Surrogate-model predictions

Formula; Functional; Work per unit area to separate the interface into two free surfaces [J/m²]
Cmcm CaTi2O4(001) on Pm-3m HfRu(100); ML-r2SCAN+rVV10; 2.6
film of NiS(02-21) [R3m] on Mg(0001) [P63/mmc]; ML-r2SCAN+rVV10; 1.76